Rough figures, taken from calculations and perturbed at random

approximate r2SCAN meta-GGA gives sulfur hopping between interstitial positions in Y2O3 [Ia-3, cubic] (bixbyite, q=-2) (remark: In r2SCAN a form with the displaced host atom further from the guest, or the host further rearranged, lies up to 1.1 eV below the lowest compact form) a migration barrier for 3D diffusion of 1.39 eV.
approximate r2SCAN meta-GGA gives lithium hopping between interstitial positions in CdTe [F-43m, cubic] (zinc-blende, q=+1) a migration barrier for 3D diffusion of 1.31 eV.
approximate r2SCAN meta-GGA predicts that cobalt hopping between interstitial positions in ZnS [F-43m, cubic] (zinc-blende, q=+2, unpaired electrons: 3) has a migration barrier for 3D diffusion of 0.41 eV.
approximate r2SCAN meta-GGA gives calcium hopping between interstitial positions in AlLaO3 [R-3c, rhombohedral] (rhombohedral, q=+2) a migration energy barrier along the [1 2 -1] direction of 1.1 eV.
approximate HSE06 hybrid DFT predicts that Sb migration by the interstitial mechanism in SnO2 [P42/mnm] (rutile, charge +5) (remark: In r2SCAN a form with the displaced host atom further from the guest, or the host further rearranged, lies up to 0.4 eV below the lowest compact form) has a migration energy barrier along the [0 0 1] direction of 1.51 eV.
approximate r2SCAN meta-GGA gives Va_N-mediated C_N diffusion in BN [P63/mmc, hexagonal] (hexagonal, q=0) a migration barrier for 3D diffusion of 6.23 eV.
approximate r2SCAN meta-GGA predicts that vanadium migration by the interstitial mechanism in Al2O3 [R-3c] (corundum, charge +2, unpaired electrons: 3) has a migration energy barrier along the [0 0 1] direction of 3.57 eV.
approximate r2SCAN meta-GGA gives tin hopping between interstitial positions in BAs [F-43m, cubic] (zinc-blende, q=+2) (remark: r2SCAN's barrier changed by +1.13 eV from the smaller supercell to the larger, so it may not be converged in the cell's size; In r2SCAN the search met a form with two or more host atoms on other elements' sites, 2.9 eV under the path's top) a migration barrier for 3D diffusion of 3.24 eV.